Surrogate-model predictions

Pm-3m FeRh(100) on P6/mmm YGa2(11-20) by ML-predicted r2SCAN+rVV10 → W_sep 3.18 J m-2
Ar(111) covered by Ru7B3(0001) by ML-predicted r2SCAN+rVV10 (remark: this method failed a lab check: work of separation) → W_sep 0.23 J m-2
Ni3P(100) covered by TaMoN(001) by ML-predicted r2SCAN+rVV10 → W_sep 2.44 J m-2
F-43m LiAlGe(110) on I-42d CuInSe2(110) by ML-predicted r2SCAN+rVV10 → W_sep 1.53 J m-2
Fm-3m AgBr(110) on F-43m CdTe(110) by ML-predicted r2SCAN+rVV10 → W_sep 0.45 J m-2
P4/mmm CoPt(001) on Fm-3m Li3Sb(111) by ML-predicted r2SCAN+rVV10 (remark: this method failed a lab check: work of separation) → W_sep 2.17 J m-2
BaMoO4(001) covered by Al5C3N(0001) by ML-predicted r2SCAN+rVV10 → W_sep 0.79 J m-2
Im-3m Cs(100) on I41md NbAs(101) by ML-predicted r2SCAN+rVV10 → W_sep 1.37 J m-2